Estimates only: a machine-learned model predicted what each named method would give, and no value below is a calculation or measurement. Some random noise has been added.

Note on Al on Si(111) with one F atom in an interstitial position at the interface (remark: an idealized interface): minimum segregation energy (interface minus semiconductor interior, at the most favourable site) with surrogate r2SCAN is -1.9 eV.
What does surrogate r2SCAN give for the segregation energy of a substitutional P atom in the interfacial region of Pd5B2 (relaxed from COD 1525620)/Ge(111) (remark: an idealized interface)? -0.94 eV.
Entry for the Bi_Ge substitutional defect at the interface that Ge(001) forms with HfGe2 (remark: an idealized interface): surrogate r2SCAN interface segregation energy = -1.2 eV.
The table lists the surrogate r2SCAN interfacial segregation energy (energy at the preferred interface site, taking the semiconductor interior as zero) for an interstitial S atom at the buried interface of Cu-covered Si(111) (remark: an idealized interface) as -1.0 eV.
Result for an interface between Sr and Si(001) containing one P atom in place of a host Si atom (remark: an idealized interface), surrogate r2SCAN level, segregation energy per atom (most stable interface position minus a position inside the semiconductor): about -1.43 eV.
In this work, the dopant segregation energy for the F_i defect at the interface that SiGe(110) forms with GdSi (remark: an idealized interface) at the surrogate r2SCAN level is -3.6 eV.
Modelling a single Cl interstitial at the junction of Mo (bcc) and SiGe(110) (remark: an idealized interface) with surrogate r2SCAN, one finds that the segregation energy per dopant atom is -2.9 eV.
For the segregation energy for the Ca/SiGe(110) interface with an interstitial Ni atom (remark: an idealized interface), the surrogate r2SCAN value is -1.0 eV.
Note that the surrogate r2SCAN bulk-to-interface segregation energy for an interstitial S atom where Tl meets SiGe(110) (remark: an idealized interface) is about -3.2 eV.
Evaluating the interface segregation energy for As at a site normally held by Si at an interface site in the Rh/SiGe(001) stack (remark: an idealized interface) with surrogate r2SCAN gives -1.1 eV.
Surrogate r2SCAN puts the solute segregation energy (energy with the dopant at its preferred interface site less that with it in the semiconductor) for Ti at an interstitial site at the Zn/Si(111) interface (remark: an idealized interface) at -1.5 eV.
Note that the surrogate r2SCAN interface segregation energy for P on a host lattice site at the interface that Si(110) forms with TiPt8 (remark: an idealized interface) is -0.5 eV.
Surrogate r2SCAN puts the best-site segregation energy (interface minus semiconductor interior) for the Er3Si5 (AlB2 type with ordered vacancies)/Si(110) heterointerface hosting an extra Cl atom between lattice sites (remark: an idealized interface) at -5.3 eV.
This section concerns As on a host lattice site at the interface between Ti3Rh5 (relaxed from COD 1523696) and Si(110) (remark: an idealized interface), whose segregation energy per dopant atom in surrogate r2SCAN is -0.66 eV.
